Values estimated by a neural network for possibly hypothetical materials (not first-principles results).

formula; space group; case; functional; result
scheelite-type lithium yttrium molybdate(102) surface; I-4; -; an ML model of the study of adsorption in HSE06 (starting from r²SCAN's structures); CO adsorption energy (HSE06) -0.45 eV
Ti5Si4; P41212; (110) surface; ML-RPBE; energy of oxygen adsorption with the revised Perdew–Burke–Ernzerhof (RPBE) functional -2.57 eV
Th2Ir2Cu(001) surface; Immm; -; ML-RPBE; RPBE adsorption energy of CH3 0.52 eV
Ca15Zn4Cd2As3(114) surface; I4/mmm; -; ML-RPBE; energy of oxygen adsorption with the revised Perdew–Burke–Ernzerhof (RPBE) functional -2.64 eV
Rh4Si; P4/nmm; (103) surface; ML-RPBE; energy of hydrogen adsorption with the revised Perdew–Burke–Ernzerhof (RPBE) functional -0.53 eV
MgRhSn2; P21/c; (21-1) surface; ML-r²SCAN; E_ads of H2O (r2SCAN) -0.74 eV
GaZr3Al2(10-10) surface; P63/mmc; -; ML-r²SCAN; Ead of H using r²SCAN -0.97 eV
Ti3Ir2ZnO(110) surface; Fd-3m; -; ML-r²SCAN; E_ads of NH3 (r2SCAN) -1.28 eV
Ba3Y2O6(001) surface; I4/mmm; -; an ML model of the study of adsorption in HSE06 (starting from r²SCAN's structures); NH3 adsorption energy (HSE06) -0.69 eV
Ag8Al2Sn; C2/m; (112) surface; an ML model of the study of adsorption in HSE06+D4 (starting from r²SCAN's structures); CO adsorption energy (HSE06+D4) -0.51 eV
NaLiBe3O4(112) surface; C2/m; -; ML-RPBE; energy of hydrogen adsorption with the revised Perdew–Burke–Ernzerhof (RPBE) functional 1.07 eV
padmaite (BiPdSe); -; (100) face; ML-RPBE; RPBE adsorption energy of OOH 3.95 eV
Ni2ZnRh(110) surface; Fm-3m; -; ML-RPBE; RPBE adsorption energy of CH3 0.80 eV
neodymium aluminate(110) surface; Pm-3m; -; an ML model of the study of adsorption in HSE06+D4 (starting from r²SCAN's structures); NH3 adsorption energy (HSE06+D4) -1.26 eV
Ti4SiC3; R-3m; (01-12) surface; an ML model of the study of adsorption in HSE06 (starting from r²SCAN's structures); S adsorption energy (HSE06) -2.31 eV
Er2RhSi3(100) surface; Fddd; -; ML-RPBE; energy of hydrogen adsorption with the revised Perdew–Burke–Ernzerhof (RPBE) functional -0.62 eV